We used a machine-learned model to estimate what the named method would give for every value below; these are not calculations or measurements. Some random noise has been added.

Our ML-predicted r2SCAN estimate of the minimum segregation energy (interface minus semiconductor interior, at the most favourable site) for the Au_i defect at the interface that Si(001) forms with Nb4N5 (remark: an idealized interface) is -1.2 eV.
Next is Sb substituting for Si at the Si(001) face beneath a layer of amorphous In0.8Nb0.2O1.7 (remark: an idealized interface; a learned potential made the glass), where ML-predicted r2SCAN puts the dopant segregation energy (best interface site relative to the semiconductor interior, negative if the interface is preferred) at about -0.5 eV.
With ML-predicted r2SCAN, the bulk-to-interface segregation energy for Zn substituting for Ge at the buried interface of Os (hcp)-covered Ge(110) (remark: an idealized interface) is about -0.9 eV.
Property: segregation energy per atom (most stable interface position minus a position inside the semiconductor); system: N on a host lattice site in the interfacial region of LaSe (relaxed from COD 1539378)/Si(111) (remark: an idealized interface); ML-predicted r2SCAN value: -1.9 eV.
We report the ML-predicted r2SCAN bulk-to-interface transfer energy (dopant energy at the best interface site minus that in the semiconductor) for the Mn interstitial at the Si(001) face beneath a layer of YGe (CrB type) (remark: an idealized interface) as -2.4 eV.
We consider a single W interstitial at the plane of contact between Y3Si5 and Ge(111) (remark: an idealized interface), for which the ML-predicted r2SCAN segregation energy per dopant atom is -1.67 eV.
At the ML-predicted r2SCAN level, the interfacial segregation energy for the YGe (CrB type)/Si(110) heterointerface hosting the Al_i defect (remark: an idealized interface) is -2.5 eV.
Entry for the H_i defect at the boundary between Si(001) and a film of Rh2Ge (remark: an idealized interface): ML-predicted r2SCAN segregation energy (energy change on moving the dopant from inside the semiconductor to its most stable interface site) = about -1.2 eV.
For the interface segregation energy for the Ga-on-Si substitution at the interface that Si(001) forms with YIn3 (remark: an idealized interface), the ML-predicted r2SCAN value is -0.9 eV.
Note on an extra Mn atom between lattice sites sitting between the amorphous Y0.8Sr0.2O1.4 film and the Si(001) surface (remark: an idealized interface; a learned potential made the glass): segregation energy per dopant atom with ML-predicted r2SCAN is 0.27 eV.
[ML-predicted r2SCAN] The segregation energy (dopant energy at the best interface site minus that inside the semiconductor) for Cl at an interstitial site in the interfacial region of NiAl (CsCl type)/Si(110) (remark: an idealized interface) is -1.6 eV.
ML-predicted r2SCAN segregation energy (negative when the best interface site is more stable than a site inside the semiconductor) for an interface between NiGe (MnP type) and Si(111) containing a single N interstitial (remark: an idealized interface): about -1.8 eV.
For the interfacial dopant segregation energy for one Pd atom in an interstitial position at the Ge(111) face beneath a layer of PdGe (remark: an idealized interface), the ML-predicted r2SCAN value is -1.71 eV.
